Estimates from a network trained on simulations for real and hypothetical materials

Al2 Ba1 O12 Sr1 Ti2 Y2 (Cm, No. 8) / ML-DFT (r2SCAN) / incompressibility: 187 GPa
Ga2 Ni2 Pt3 (Pnma, No. 62) / ML-DFT (r2SCAN) / incompressibility: 206 GPa
Y2PdZn3Rh4 (P-4m2) / ML-DFT (r2SCAN) / incompressibility: 138 GPa
Be8 Cd3 Te12 Zn1 (P42/mmc, No. 131) / ML-r2SCAN+rVV10 / incompressibility: 53 GPa